Surrogate-model predictions

[estimated r2SCAN+rVV10] Fm-3m Pd(110) on P63mc BeO(10-10) (remark: this method failed a lab check: work of separation): work of separation = 1.08 J/m^2